Machine-learning estimates, not calculations

Cr(110) on PbWO4(001) (scheelite structure) by estimated r²SCAN+rVV10 (remark: this method failed a lab check: a work of adhesion's change between two substrates) -> ideal work of separation 1.7 J/m2
Imm2 Cu2GeTe3(010) on Pnnm Ti2Se(100) by estimated r²SCAN+rVV10 -> ideal work of separation 2.2 J/m2